Note: every value here is a machine-learned estimate of the named method's result; none was calculated or measured. Some random noise has been added.

For the SiZn2V cluster in diamond-cubic germanium, we find the estimated HSE06 total binding energy (neutral cluster relative to all its separate neutral parts, positive if bound) to be about 2.0 eV.
If estimated HSE06 is used for one F atom in an interstitial position trapped by a complex of one vacancy and four As on adjoining lattice sites in α-Ge (remark: all defects neutral), the resulting binding energy of the added interstitial is 0.77 eV.
In the estimated HSE06 description of an O–Mg defect pair (Oᵢ–Mg_Ge) in zinc-blende Si₀.₅Ge₀.₅ (F4̄3m, no. 216, chemically ordered alloy), the binding energy (positive if they attract) (between neutral defects) is 1.6 eV.
When a pair made of vanadium substituting for silicon and nitrogen in an interstitial position in zincblende Si0.5Ge0.5 (ordered alloy phase) is treated with estimated HSE06, the binding energy (> 0 is attractive) for neutral defects is 2.5 eV.
Question: For a monovacancy with three Zn substituted in its first shell in α-Ge with one vanadium atom in an interstitial position attached (remark: all defects neutral), what is the interstitial trapping energy in estimated HSE06? Answer: 2.1 eV.
Entry for a single S3V defect in diamond-cubic Ge (Fd-3m) after capturing a single Mn interstitial: estimated HSE06 interstitial trapping energy (energy before capture minus energy after, neutral charge states throughout) = 2.5 eV.
The estimated HSE06 attachment energy (one extra neutral interstitial joining a neutral cluster, positive if bound) for the complex formed when an interstitial Pt atom joins the vacancy-centred Zn4V cluster in Si-I is 2.2 eV.
Within estimated HSE06, the interstitial detachment energy (cost of moving the added interstitial far from the cluster, all species neutral) for germanium containing interstitial B attached to the dopant-decorated vacancy As2V comes to 4.1 eV.
The table lists the estimated HSE06 binding energy (positive if they attract) (between neutral defects) for P on the Ge site neighboring Al at an interstitial site (P_Ge–Al_i) in zinc-blende SiGe (ordered arrangement of the alloy atoms) as 0.8 eV.
The full dissociation energy (cost of separating the cluster into a vacancy and individual dopants, all neutral) that estimated HSE06 assigns to a single CInV defect in Ge is 1.34 eV.
Estimated HSE06 puts the incremental binding energy (separate cluster and interstitial minus the combined complex, all neutral) for one H atom in an interstitial position trapped by a monovacancy with three C substituted in its first shell in Ge at 3.8 eV.
Estimated binding energy (energy cost of separating the pair) for neutral pair from neutral constituents for a nearest-neighbor P<sub>Ge</sub>–Au<sub>i</sub> pair in Ge (estimated HSE06): 0.9 eV.
